Estimates, from a fitted model

Columns: ML-estimated a-axis lattice constant [Å]; ML-estimated compression modulus [GPa]; ML-estimated melting point [K]; ML-estimated Debye temperature θ_D [K]
Sr4Te6O19 [I23]: 7.96 82 1353 317
AgMnIn [#194]: 5.032 65 1005 216
Mo5Ge0.6Si0.4B2 [#140]: 6.56 273 2400 494
TaAu3Te4 [#215]: 6.71 29.9 1049 146
Cr2Te [#194]: 3.971 73 1418 246
CsLiMgS2 [I4/mmm]: 4.404 28.9 1317 274
AlCrZr2 [#225]: 6.246 112 1605 305
BaPt0.85Ni0.15Si3 [#107]: 4.433 91 1527 362
Al0.31Cr0.69CuO2 [#166]: 3.091 167 1918 496
NiO6As8H12 [P-3c1]: 9.54 17.4 488 236
GdNaSe2 [#166]: 4.150 39.8 1668 235
Cu5Ge3 [#193]: 6.69 115 951 336
GaRbTe2 [#140]: 9.05 18.3 1023 151
BiZnRb [#129]: 4.760 23.8 899 153
CuClF5 [#85]: 7.61 17.4 360 223
CoTa1.9V0.1O6 [#136]: 4.716 207 1985 472